# Predictions of a model fitted to DFT for real and hypothetical materials (not first-principles results)

compound & symmetry & case & theory & result \\
\hline
GdNa & P4/mmm & - & ML-r2SCAN & absolute value of the spin polarization at EF 0.0 % \\
orthorhombic strontium rhodium yttrium oxide (Sr₂RhYO₅) & #46 & - & ML-r2SCAN & maximum piezoelectric strain constant in shear 15.4 pC/N \\
Er12Sc6Cu3P4S11 & P2/m & neutral S vacancy, S-rich & ML-r2SCAN & unrelaxed formation energy E_f 4.95 eV \\
AgSbF6 & R-3 & - & ML-r2SCAN & combined IR intensity of all vibrational modes 1348 km/mol \\